Crystal  Space group  Case  Functional  Remark  Result
AlCY<sub>3</sub>  Pm-3m, no. 221  vacancy-mediated Y self-diffusion, path: the easiest  ML-r²SCAN on a learned potential's paths  -  migration barrier 1.35 eV
ordered Zn<sub>1.5</sub>Cd<sub>0.5</sub>NiC<sub>6</sub>N<sub>6</sub>  P2/c, no. 13  -  ML-HSE  -  electronic permittivity 2.61
CaZr0.75Sn0.25O3/NaSbO3 on Ca0.5Pb0.5Zr0.5Hf0.5O3(001)  -  -  an ML model of a dielectric-dependent hybrid + SOC  this method failed a lab check  electron barrier from the first layer into the second -3.74 eV
largely disordered HfNi gate on a-ZrO<sub>2</sub>  -  -  ML-r²SCAN  a learned potential made the glass; this method failed a lab check  effective work function 3.63 eV
CsF<sub>8</sub>Re  P4/nmm, no. 129  -  ML-HSE  -  predicted band gap 3.56 eV
Ca<sub>2</sub>O<sub>7</sub>TaV  P-1, no. 2  Mo-for-vanadium substitution  ML-r²SCAN with HSE06 band edges  further charges may be stable  transition level above valence band (0/-1) 4.29 eV
Sc2Zn3In2Ag4  Fmmm  -  ML-r²SCAN  -  shear modulus 32.4 GPa
ZnTe(110) contacted by ZrAl<sub>3</sub>  -  -  ML-r²SCAN  -  interface energy 1.01 J/m²
Ga3AsS3  Cm  Mg on Ga's site, in the growth that favours it most  ML-r²SCAN+rVV10 with HSE06 band edges  further charges may be stable  formation energy with Fermi level in mid gap 0.68 eV
Mg<sub>16</sub>PTe<sub>31</sub>TlZn<sub>15</sub>  Cm, no. 8  (11-1) slab  ML-r²SCAN  -  surface energy 0.34 J/m²
Ca(110) [Fm-3m]/TiSi(001) [Pnma] interface  -  -  ML-r²SCAN+rVV10  this method failed a lab check  work of separation 1.85 J/m²
B<sub>2</sub>Mo<sub>2</sub>Ru  Immm, no. 71  (112) slab  ML-r²SCAN  -  work function 4.83 eV
Ti3CrReGaO  I41md  (112) surface  ML-r²SCAN  -  surface energy 2.21 J/m²
Ca3Cr2O7  I4/mmm  -  ML-r²SCAN+U  -  mean electron effective mass 9.9 electron masses
LaScO3/PbHf0.5Ge0.5O3 on Ba0.5Ca0.5GeO3(001)  -  -  an ML model of a dielectric-dependent hybrid + SOC  this method failed a lab check  electron barrier from the first layer into the second -2.24 eV
FHfN<sub>2</sub>  P4/mmm, no. 123  (110) slab  ML-r²SCAN+rVV10  -  work function 4.20 eV